| compound | space group | case | method | remark | result |
|---|---|---|---|---|---|
| CaO(100) with a LaMg(111) overlayer | - | - | ML-r²SCAN+rVV10 | this method failed a lab check | work of separation 0.89 J m-2 |
| BiSbOS2 | #129 | - | ML-r²SCAN+rVV10 | - | electron effective mass m* 0.160 m0 |
| LaPd5Sb | #69 | - | ML-r²SCAN | - | bulk resistivity at room temperature 28.0 μΩ-cm |
| CuCo2F9 | #5 | - | ML-r²SCAN+U | - | valence-band hole effective mass 8.3 m0 |
| film of ZrAs on Si(110) | - | - | ML-r²SCAN with HSE06 band edges | this method failed a lab check | ΦBn 0.36 eV |
| BaTiSi3S9 | P-6c2 | - | ML-GW (G0W0 from r²SCAN) | - | estimated band-gap energy 2.35 eV |
| NaLiCa4Sb2O2 | #123 | Li-site Ni (NiLi) | ML-r²SCAN with HSE06 band edges | further charges may be stable | ε(−1/0) − Ev 0.91 eV |
| CaCd2C6O12 | #4 | - | ML-r²SCAN | - | shear modulus 20.7 GPa |
| amorphous Ge–Si–Se–S (10 at.% Ge, 18 at.% Si, 23 at.% Se and 49 at.% S) | - | - | ML-r²SCAN+D3 | a learned potential made the glass | formation energy per atom -0.38 eV atom⁻¹ |
| film of Ba3Mo on HfSiO4 | - | - | ML-r²SCAN | a learned potential made the glass | unrelaxed interfacial separation energy per unit area 2.58 J m-2 |
| Cs2Y2UTe6 | #12 | (111) slab | ML-r²SCAN+rVV10 | - | E_vac − E_VBM 4.03 eV |
| TlNp2O6 | #162 | - | ML-r²SCAN | - | ΔHf -2.66 eV atom⁻¹ |